Task: estimate the ML-r2SCAN+rVV10 result for glassy tungsten calcium oxide (W0.6Ca0.4O2.2) (remark: a learned potential made the glass).
Answer: Young's modulus E 43.9 GPa

Q: What does ML-r2SCAN+rVV10 give for glassy magnesium gallium zinc oxide (Mg0.58Ga0.24Zn0.18O1.12) (remark: a learned potential made the glass)?
A: The Young's modulus E is 113 GPa.

Q: What does ML-r2SCAN give for amorphous Co46P36Ga18 (remark: a learned potential made the glass; the modulus is about 15% above a fully relaxed glass's)?
A: The Young's modulus E is 147 GPa.

Q: What does ML-r2SCAN+rVV10 give for glassy zirconium tantalum aluminum oxide (Zr0.58Ta0.31Al0.11O2.1) (remark: a learned potential made the glass)?
A: The Young's modulus E is 124 GPa.

Q: What does ML-r2SCAN+rVV10 give for glassy Si-Li-O (cation ratio Si:Li = 94:6) (remark: a learned potential made the glass)?
A: The Young's modulus E is 69 GPa.

Task: estimate the ML-r2SCAN+rVV10 result for amorphous Al40Y33N27 oxynitride with 71% N (remark: a learned potential made the glass).
Answer: Young's modulus E 148 GPa

Q: What does ML-r2SCAN+rVV10 give for glassy S-As (19 at.% As, balance S) (remark: a learned potential made the glass)?
A: The Young's modulus E is 11.1 GPa.

Task: estimate the ML-r2SCAN+rVV10 result for glassy Y-O (18 at.% O, balance Y, ρ = 2.149 g/cm³) (remark: a learned potential made the glass).
Answer: Young's modulus E 54 GPa

Task: estimate the ML-r2SCAN+rVV10 result for glassy tantalum zirconium oxide (Ta0.63Zr0.37O2.315) (remark: a learned potential made the glass).
Answer: Young's modulus E 106 GPa

Q: What does ML-r2SCAN+rVV10 give for glassy S-Ge-Te-In (32 at.% Ge, 15 at.% Te and 14 at.% In, balance S) (remark: a learned potential made the glass)?
A: The Young's modulus E is 32.6 GPa.

Task: estimate the ML-r2SCAN+rVV10 result for amorphous Sn54In35Zr11 oxide (remark: a learned potential made the glass).
Answer: Young's modulus E 122 GPa

Q: What does ML-r2SCAN give for glassy Zr-N-P (33 at.% N and 23 at.% P, balance Zr) (remark: a learned potential made the glass; the modulus is about 15% above a fully relaxed glass's)?
A: The Young's modulus E is 148 GPa.

Task: estimate the ML-r2SCAN+rVV10 result for glassy phosphorus zinc aluminum oxide (P0.45Zn0.36Al0.19O1.77) (remark: a learned potential made the glass).
Answer: Young's modulus E 66 GPa

Q: What does ML-r2SCAN+rVV10 give for glassy silicon aluminum boron titanium oxide (Si0.49Al0.19B0.16Ti0.16O1.825) (remark: a learned potential made the glass)?
A: The Young's modulus E is 65 GPa.

Task: estimate the ML-r2SCAN+rVV10 result for amorphous Zn60Ag35In5 oxide (remark: a learned potential made the glass).
Answer: Young's modulus E 74 GPa

Q: What does ML-r2SCAN+rVV10 give for amorphous As29Sb28Ta43 (remark: a learned potential made the glass)?
A: The Young's modulus E is 81 GPa.

Q: What does ML-r2SCAN+rVV10 give for glassy titanium tellurium aluminum oxide (Ti0.61Te0.22Al0.17O1.915) (remark: a learned potential made the glass)?
A: The Young's modulus E is 95 GPa.

Task: estimate the ML-r2SCAN+rVV10 result for amorphous Cu73B20Sr7 oxide (remark: a learned potential made the glass).
Answer: Young's modulus E 64 GPa

Q: What does ML-r2SCAN+rVV10 give for glassy Ag-Ga-Se (14 at.% Ga and 11 at.% Se, balance Ag) (remark: a learned potential made the glass)?
A: The Young's modulus E is 52.8 GPa.

Q: What does ML-r2SCAN give for amorphous Mo90W9Cr1 (remark: a learned potential made the glass; the modulus is about 15% above a fully relaxed glass's)?
A: The Young's modulus E is 173 GPa.

Task: estimate the ML-r2SCAN+rVV10 result for glassy silicon boron lanthanum germanium oxide (Si0.52B0.2La0.19Ge0.09O1.805) (remark: a learned potential made the glass).
Answer: Young's modulus E 58 GPa

Q: What does ML-r2SCAN+rVV10 give for glassy titanium zinc niobium oxide (Ti0.46Zn0.45Nb0.09O1.595) (remark: a learned potential made the glass)?
A: The Young's modulus E is 106 GPa.

Q: What does ML-r2SCAN+rVV10 give for glassy S-Ga (23 at.% Ga, balance S) (remark: a learned potential made the glass)?
A: The Young's modulus E is 19.3 GPa.

Q: What does ML-r2SCAN give for amorphous W38B48Mo14 (remark: a learned potential made the glass; the modulus is about 15% above a fully relaxed glass's)?
A: The Young's modulus E is 296 GPa.